Output of a DFT surrogate for real and hypothetical materials (not first-principles results).

| formula | symmetry | case | theory | remark | result |
|---|---|---|---|---|---|
| PtRh5 | P4/mmm | - | ML-r²SCAN | - | enthalpy of formation 0.01 eV atom⁻¹ |
| R-3m Sr2NBr (0001)/F-43m SiC (110) stack | - | - | ML-r²SCAN+rVV10 | this method failed a lab check | work of separation (WoS) 0.48 J m-2 |
| SnS monolayer/Pb (111) interface | - | - | ML-r²SCAN+rVV10 | - | ideal work of separation (unrelaxed) 0.47 J m-2 |
| amorphous Si69Al27B4 oxynitride with 12% N | - | - | ML-r²SCAN+rVV10 | a learned potential made the glass | formation energy per atom (E_form) -2.72 eV atom⁻¹ |
| stack of two PtPb2S2I2 monolayers | - | - | ML-r²SCAN+rVV10 | this method failed a lab check | reversible work of separation per unit interface area 0.291 J m-2 |
| Os (0001)–ilmenite-type MgTiO3 (10−14) interface | - | - | ML-r²SCAN+rVV10 with HSE06 band edges | - | electron Schottky barrier 1.38 eV |
| diamond (001)/ZrC interface | - | - | ML-r²SCAN with HSE06 band edges | this method failed a lab check | electron Schottky barrier 4.14 eV |
| Ta4Nb3B4Mo | P6_3/mmc | - | ML-r²SCAN | - | electron-phonon resistivity at 300 K 22.7 μΩ·cm |
| TlNi2Se2 | I4/mmm | - | ML-PBEsol | - | elastic shear modulus 21.0 GPa |
| Si (001)/Sc5Si3 interface, with interfacial Y | - | - | ML-r²SCAN with HSE06 band edges | this method failed a lab check | electron Schottky barrier 0.14 eV |
| InPtPdLa | Immm | - | ML-r²SCAN | - | enthalpy of formation -0.92 eV atom⁻¹ |
| C6H10In2N20 | Pmm2 | - | ML-r²SCAN+rVV10 | - | CBM effective mass 3.5 m_0 |
| InAlAs (In fraction 0.4375)/InAlAs (In fraction 0.5625) heterojunction grown on In0.8125Al0.1875As(001) | - | - | ML-HSE06 with spin–orbit coupling | this method failed a lab check | valence band lineup (first layer measured from the second layer) -0.02 eV |
| Al2Ca4NaB8S18Cl3 | P-3m1 | - | ML-r²SCAN | - | compression modulus 27.8 GPa |
| amorphous SiO2/HfO2 with an oxide layer of 50% Be and 50% Lu | - | - | ML-r²SCAN | a learned potential made the glass; this method failed a lab check; the HfO2 is largely crystalline | gate threshold voltage shift -0.130 V |
| CuLaSrSeS2 | Cmcm | - | ML-r²SCAN and r²SCAN+rVV10 | - | clamped-ion dielectric permittivity ε(∞) 5.93 |
| MnCu2F6 | I4/mmm | - | ML-r²SCAN+U+rVV10 | - | estimated bandgap energy 0.56 eV |
| YLu3O6 | R-3 | Cr-for-Y substitution (Cr(Y)) | ML-HSE06 | further charges may be stable | ε(0/1−) − E_v 4.82 eV |
| Ac2Ge2O7 | Fd-3m | Ni on Ge's site | ML-r²SCAN with HSE06 band edges | further charges may be stable | ε(0/1−) − E_v 1.43 eV |
| TlHfSnS3 | Cmcm | - | ML-HSE06 | - | estimated bandgap energy 0.14 eV |
| Ca2Si3O8 | C2/m | - | ML-PBEsol | - | compression modulus 151 GPa |
| amorphous Al47Mg25Si18Lu10 oxide | - | - | ML-r²SCAN | a learned potential made the glass | static relative permittivity 8.5 |
| amorphous Ni45B30Fe25 | - | - | ML-r²SCAN | a learned potential made the glass | formation energy per atom (E_form) -0.08 eV atom⁻¹ |
| Ti3ZnO7 | P-1 | 300 K | ML-r²SCAN+U | - | isotopically pure lattice thermal conductivity 3.3 W/m·K |